Surrogate-model predictions

compound  space group  system  theory  remark  result
CuAu-I ordered InGaAs2  P-4m2  Al on In's site next to interstitial In, an ordered alloy  ML-estimated DFT-HSE06  -  pairing energy (Fermi level at the valence band maximum, energy cost of separating the pair) 0.22 eV
monoclinic ZrO2  P21/c  Ta on Zr's site next to interstitial N  ML-DFT-HSE06  -  pairing energy (Ta(Zr)[+1] + N(i)[-1] → (Ta(Zr)–N(i))[0], energy cost of separating the pair) 0.42 eV
zinc-blende InP  F-43m  Cd on In's site next to Ga on P's site  estimated DFT-HSE06  -  pairing energy (Cd(In)[-1] + Ga(P)[+2] → (Cd(In)–Ga(P))[+1], energy cost of separating the pair) 1.16 eV
hexagonal BN  -  Be(B)-W(B) complex  ML-DFT-HSE06  shallow levels aren't counted  (0/+1) thermodynamic transition level above the valence band edge 2.51 eV
bixbyite In2O3  -  P(In)-Sn(In) complex  ML-predicted DFT-HSE06  -  pairing energy (neutral defects, energy cost of separating the pair) 0.22 eV
alpha-quartz SiO2  P3221  interstitial Na next to interstitial Si  ML-predicted DFT-HSE06  -  pairing energy (Na(i)[+1] + Si(i)[0] → (Na(i)–Si(i))[+1], energy cost of separating the pair) 0.65 eV
β-Ga2O3  C2/m  Ag(Ga)-Zr(Ga) complex  surrogate DFT-HSE06  -  pairing energy (Ag(Ga)[0] + Zr(Ga)[+1] → (Ag(Ga)–Zr(Ga))[+1], energy cost of separating the pair) 0.17 eV
AlN  -  Ni(Al)-Zr(Al) complex  ML-DFT-HSE06  -  pairing energy (Ni(Al)[-1] + Zr(Al)[+1] → (Ni(Al)–Zr(Al))[0], energy cost of separating the pair) 0.62 eV
Ge  -  Pd(Ge)-Li(i) complex  ML-estimated DFT-HSE06  -  pairing energy (Pd(Ge)[0] + Li(i)[+1] → (Pd(Ge)–Li(i))[+1], energy cost of separating the pair) 0.28 eV
ordered Hf0.5Zr0.5O2  Pc  Fe(Zr)-K(i) complex, an ordered alloy  ML-DFT-HSE06  -  pairing energy (Fe(Zr)[-2] + K(i)[+1] → (Fe(Zr)–K(i))[-1], energy cost of separating the pair) 0.92 eV
3C-SiC  F-43m  titanium interstitial migration, charge state +3  ML-estimated DFT-HSE06  -  migration barrier 2.53 eV
2H-MoS2  P63/mmc  Nb on Mo's site next to Si on Mo's site  ML-estimated DFT-HSE06  -  pairing energy (Nb(Mo)[-1] + Si(Mo)[-2] → (Nb(Mo)–Si(Mo))[-3], energy cost of separating the pair) -0.86 eV
θ-Al2O3  C2/m  C(O)-Sc(Al) complex  ML-predicted DFT-HSE06  shallow levels aren't counted  (+4/+5) thermodynamic transition level below the conduction band edge 6.41 eV
ZnO  P63mc  He migration by the interstitial mechanism, wurtzite, charge +2  ML-DFT-HSE06  -  migration barrier 1.17 eV
hexagonal La2O3  P-3m1  C on La's site next to Mo on La's site  surrogate DFT-HSE06  shallow levels aren't counted  (+2/+3) thermodynamic transition level above the valence band edge 2.4 eV
monoclinic HfO2  -  Nb(Hf)-Ta(Hf) complex  ML-estimated DFT-HSE06  shallow levels aren't counted  (-2/-1) thermodynamic transition level above the valence band edge 5.38 eV
GaAs  -  P(As)-V(As) complex  ML-predicted DFT-HSE06  -  pairing energy (P(As)[0] + V(As)[-1] → (P(As)–V(As))[-1], energy cost of separating the pair) 0.17 eV
tungstenite (WS2)  P6_3/mmc  Si(W)-Fe(i) complex  ML-predicted DFT-HSE06  shallow levels aren't counted  (-1/0) thermodynamic transition level above the valence band edge 1.27 eV
C  Fd-3m  Fe on C's site next to P on C's site  estimated DFT-HSE06  -  pairing energy (neutral defects, energy cost of separating the pair) 2.05 eV
2H-WSe2  -  Nb(W)-Ta(W) complex  ML-predicted DFT-HSE06  -  pairing energy (Nb(W)[-1] + Ta(W)[-1] → (Nb(W)–Ta(W))[-2], energy cost of separating the pair) -0.6 eV
GaP  -  Te(P)-Ti(Ga) complex  ML-estimated DFT-HSE06  -  pairing energy (Te(P)[+1] + Ti(Ga)[0] → (Te(P)–Ti(Ga))[+1], energy cost of separating the pair) 0.28 eV
GaN  -  Ca(Ga)-Y(Ga) complex  estimated DFT-HSE06  -  pairing energy (Fermi level at the conduction band minimum, energy cost of separating the pair) -0.07 eV
tetragonal rutile SnO2  -  Nb(Sn)-Cu(i) complex  estimated DFT-HSE06  -  pairing energy (neutral defects, energy cost of separating the pair) -0.1 eV
cubic ZnS  -  Cl(S)-Nb(Zn) complex  surrogate DFT-HSE06  shallow levels aren't counted  (0/+1) thermodynamic transition level below the conduction band edge 0.92 eV
Cu2O  Pn-3m  C on O's site next to Si on Cu's site  ML-DFT-HSE06  -  pairing energy (Fermi level at the valence band maximum, energy cost of separating the pair) 0.89 eV
CaF2  Fm-3m  N on F's site next to interstitial Cl  ML-predicted DFT-HSE06  shallow levels aren't counted  (+3/+4) thermodynamic transition level above the valence band edge 0.63 eV
rutile TiO2  -  Cu(Ti)-Zr(Ti) complex  ML-DFT-HSE06  shallow levels aren't counted  (-3/-2) thermodynamic transition level below the conduction band edge 1.57 eV
HfSiO4  I4_1/amd  Ta(Hf)-V(Si) complex  estimated DFT-HSE06  shallow levels aren't counted  (-5/-4) thermodynamic transition level below the conduction band edge 0.13 eV
diamond cubic Si  Fd-3m  interstitial Ni next to interstitial Ni  ML-DFT-HSE06  -  pairing energy (neutral defects, energy cost of separating the pair) 0.12 eV